Values estimated by a neural network for real and hypothetical materials:

- Li4Hf5Pa5Ru6 (space group Fm-3m), (210) surface: ML-r²SCAN+rVV10 work function Φ 3.39 eV
- Tl8USe6 (space group R-3): ML-r²SCAN+rVV10 G 9.2 GPa